Estimates for ideal, clean interfaces

We ran surrogate r2SCAN+rVV10 on Os(0001) on LaPO4(010) (monazite structure) (remark: this method failed a lab check: a work of adhesion's change between two substrates) and found that its interfacial cleavage energy is 0.7 J/m2. When the cubic Cs(100)/cubic YAg(111) interface is calculated with surrogate r2SCAN+rVV10, the work of separation (WoS) is 0.8 J/m2. We ran surrogate r2SCAN+rVV10 on the tetragonal Zr₃Si(110)/orthorhombic Ir₂Si(010) interface and found that its work of separation (WoS) is 5 J/m2. We ran surrogate r2SCAN+rVV10 on the orthorhombic Ga(001)/cubic Ba₃SnO(111) interface and found that its work of separation (WoS) is 1.7 J/m2. When the tetragonal Mo₅Si₃(101)/TiSi₂(010) [Fddd] interface is calculated with surrogate r2SCAN+rVV10, the work of separation (WoS) is 3.9 J/m2. We ran surrogate r2SCAN+rVV10 on the cubic Ni₃Ge(100)/trigonal Ta₂N(112̄1̄) interface and found that its work of separation (WoS) is 4.9 J/m2. When Sc(0001) on MoSi-ended Mo3Si(001) (A15 structure) is calculated with surrogate r2SCAN+rVV10 (remark: this method has passed no lab check, and failed one on pairs that react), the interfacial cleavage energy is 3.6 J/m2. When the tetragonal Sn(110)/orthorhombic Cu₃Al(100) interface is calculated with surrogate r2SCAN+rVV10, the work of separation (WoS) is 1.8 J/m2.